Surrogate-model predictions

According to ML-estimated HSE06, As on Si's site next to interstitial Li in diamond cubic Si (remark: shallow levels aren't counted) has a (+2/0) level measured from the valence band maximum of 0.89 eV.

According to ML-predicted HSE06, the Y_Hf substitutional defect as a nearest neighbour of substitutional Sr on the Si site in HfSiO4 in I41/amd (remark: shallow levels aren't counted) has a -2/-3 level, VBM-referenced of 2.69 eV.